compound  space group  system  theory  valence band maximum below the vacuum level [eV]
Y3In5S9O3  P2/m  (111) surface, from the bulk band edges  ML-DFT (r2SCAN)  6.12